1. a-Te–Zr–Nb–O (23.6 at.% Te, 5.6 at.% Zr, 3.6 at.% Nb and 67.3 at.% O): ML-r²SCAN+rVV10 (remark: a learned potential made the glass) ΔEf -1.7 eV/atom
2. CaTa metallic glass (atomic ratio Ca:Ta = 54:46): ML-DFT (r2SCAN) (remark: a learned potential made the glass) ΔEf 0.3 eV/atom
3. Ta4Nb metallic glass: ML-DFT (r2SCAN) (remark: a learned potential made the glass) ΔEf 0.2 eV/atom
4. amorphous Zn59Si22In19 oxide: ML-r²SCAN+rVV10 (remark: a learned potential made the glass) ΔEf -2.0 eV/atom
5. a-BaSbSeS (atomic ratio Ba:Sb:Se:S = 19:49:9:23): ML-r²SCAN+rVV10 (remark: a learned potential made the glass) ΔEf -0.6 eV/atom
6. a-Hf–Si–O–N (30.9 at.% Hf, 5.5 at.% Si, 45.2 at.% O and 18.4 at.% N): ML-r²SCAN+rVV10 (remark: a learned potential made the glass) ΔEf -3.0 eV/atom
7. a-Hf–Ta–Nb–O (28 at.% Hf, 2.6 at.% Ta, 2 at.% Nb and 67.4 at.% O): ML-r²SCAN+rVV10 (remark: a learned potential made the glass) ΔEf -3.6 eV/atom
8. amorphous Te54Nb37La9 oxide: ML-r²SCAN+rVV10 (remark: a learned potential made the glass) ΔEf -2.0 eV/atom
9. a-Zn–In–Ca–Sn–O (34.4 at.% Zn, 6.6 at.% In, 3.8 at.% Ca, 2.4 at.% Sn and 52.8 at.% O): ML-r²SCAN+rVV10 (remark: a learned potential made the glass) ΔEf -1.7 eV/atom
10. amorphous Fe62Zr23B15: ML-DFT (r2SCAN) (remark: a learned potential made the glass) ΔEf 0.0 eV/atom
11. a-YBNH (atomic ratio Y:B:N:H = 9:59:11:21, density 1.851 g/cm³): ML-r²SCAN+rVV10 (remark: a learned potential made the glass) ΔEf -0.4 eV/atom
12. a-La–Nb–Bi–O (19.6 at.% La, 11 at.% Nb, 5 at.% Bi and 64.4 at.% O): ML-r²SCAN+rVV10 (remark: a learned potential made the glass) ΔEf -3.2 eV/atom
13. a-ScSiNH (atomic ratio Sc:Si:N:H = 16:46:30:8, density 2.229 g/cm³): ML-r²SCAN+rVV10 (remark: a learned potential made the glass) ΔEf -0.8 eV/atom
14. a-GeSbSe (atomic ratio Ge:Sb:Se = 21:16:63): ML-r²SCAN+rVV10 (remark: a learned potential made the glass) ΔEf -0.2 eV/atom
15. WTi metallic glass (atomic ratio W:Ti = 73:27): ML-DFT (r2SCAN) (remark: a learned potential made the glass) ΔEf 0.3 eV/atom
16. a-Hf–Sn–O (22 at.% Hf, 11.3 at.% Sn and 66.7 at.% O): ML-r²SCAN+rVV10 (remark: a learned potential made the glass) ΔEf -3.0 eV/atom